Estimates, from a fitted model

Each compound, then its ML-estimated bandgap [eV]
RbPbBrO: 3.11
Cs3Sb1.7V0.3I9: 1.57
CdAg₂SnTe₄ (cadmium silver tin telluride): 0.70
Ti₅.₉₅Nb₀.₀₅S₁₁ (titanium niobium sulfide): 0.69
In₄GaRuO₉ (indium gallium ruthenium oxide): 1.97
Cs₃Sb₁.₁₂Bi₀.₈₈Br₉: 2.39
Li₂Ge₂Se₅: 2.14
K₀.₇ScAg₀.₃P₂Se₆: 1.64
SrK2GeSe4: 2.75
Rb₂BaGeSe₄: 2.72
Cs₂Rb₂ZnPd₄Br₁₄: 1.76
CaLa₂PtO₅ (calcium lanthanum platinum oxide) (P4/mbm, No. 127): 2.84
Sr₅Cr₅O₁₄ (strontium chromium oxide): 0.95
Zn₀.₉₄Co₀.₀₆O (zinc cobalt oxide) (P6₃mc, No. 186): 3.32
Zn2PCl: 2.66
KBiSi1.15Ge0.85S6: 2.14
SbSF (Pnma, No. 62): 2.46
SbPO₃: 3.78
Zn₁.₆Mg₀.₄SbN₃: 1.99
Cu₂GeS₂Se: 1.44
GdCl₀.₉F₀.₁O: 5.70
Ag₂.₆Cu₀.₄As₇ (silver copper arsenide): 0.78
Cs₂Ti₃Sm₂O₁₀ (cesium titanium samarium oxide): 3.45
NaNb₇H₂S₄O₂₇: 3.40